Surrogate-model predictions

- film of CoGa(110) (Pm-3m) on NiSi2(110) (Fm-3m): ML-estimated r²SCAN+rVV10 work of separation 2.7 J/m²
- film of Ti9Se2(100) (Pbam) on Ag(111) (Fm-3m): ML-estimated r²SCAN+rVV10 work of separation 2.8 J/m²
- film of Mo2GaC(10-12) (P63/mmc) on NdTe(100) (Fm-3m): ML-estimated r²SCAN+rVV10 work of separation 1.9 J/m²
- film of NbSb2(20-1) (C2/m) on Ni2Si(001) (Pnma): ML-estimated r²SCAN+rVV10 work of separation 2.4 J/m²